| formula | symmetry | functional | formation energy [eV/atom] |
|---|---|---|---|
| MnRh$_8$Pt$_2$ | P-6m2 | ML-r²SCAN | -0.07 |